NpS (neptunium monosulfide) in P63/mmc; ML-DFT (r2SCAN); worst-axis resistivity scaling figure of merit ρ_0 × λ 37.0 ×10⁻¹⁶ Ω m²
CrAu6 in P4/mmm; ML-DFT (r2SCAN); worst-axis resistivity scaling figure of merit ρ_0 × λ 18.7 ×10⁻¹⁶ Ω m²
Ba1 Ga2 Mg1 Pd1 in Imm2; ML-DFT (r2SCAN); worst-axis resistivity scaling figure of merit ρ_0 × λ 20.6 ×10⁻¹⁶ Ω m²
Sr5Ca5Mg2 in I-4m2; ML-DFT (r2SCAN); worst-axis resistivity scaling figure of merit ρ_0 × λ 28.0 ×10⁻¹⁶ Ω m²
Ag1 Ca2 Mg3 Sn4 in P-4m2; ML-DFT (r2SCAN); worst-axis resistivity scaling figure of merit ρ_0 × λ 158 ×10⁻¹⁶ Ω m²
B1 Ga1 Mn1 in Imma; ML-DFT (r2SCAN); worst-axis resistivity scaling figure of merit ρ_0 × λ 47.5 ×10⁻¹⁶ Ω m²
N7 Ni1 Sb2 Te2 in I4/mmm; ML-DFT (r2SCAN); worst-axis resistivity scaling figure of merit ρ_0 × λ 486 ×10⁻¹⁶ Ω m²
La3Zn2In4 in C2/m; ML-DFT (r2SCAN); worst-axis resistivity scaling figure of merit ρ_0 × λ 36.2 ×10⁻¹⁶ Ω m²
As4 Hf1 Zr4 in I4/m; ML-DFT (r2SCAN); worst-axis resistivity scaling figure of merit ρ_0 × λ 23.9 ×10⁻¹⁶ Ω m²
Nb3 Ta2 Ti1 in Cmmm; ML-DFT (r2SCAN); worst-axis resistivity scaling figure of merit ρ_0 × λ 8.5 ×10⁻¹⁶ Ω m²
Co4 Sc1 Sn6 in I-42m; ML-DFT (r2SCAN); worst-axis resistivity scaling figure of merit ρ_0 × λ 31.5 ×10⁻¹⁶ Ω m²
Au3 Mg2 Zn6 in P-1; ML-DFT (r2SCAN); worst-axis resistivity scaling figure of merit ρ_0 × λ 16.5 ×10⁻¹⁶ Ω m²
Au1 Cu1 Te1 in C2/m; ML-r²SCAN+rVV10; worst-axis resistivity scaling figure of merit ρ_0 × λ 81 ×10⁻¹⁶ Ω m²
Ge4 Hf2 Ho3 in P21/c; ML-DFT (r2SCAN); worst-axis resistivity scaling figure of merit ρ_0 × λ 37.2 ×10⁻¹⁶ Ω m²
In3 Se2 Te2 in C2/m; ML-DFT (r2SCAN); worst-axis resistivity scaling figure of merit ρ_0 × λ 66 ×10⁻¹⁶ Ω m²
As2 B1 Co7 Fe2 La1 in I4mm; ML-DFT (r2SCAN); worst-axis resistivity scaling figure of merit ρ_0 × λ 45.3 ×10⁻¹⁶ Ω m²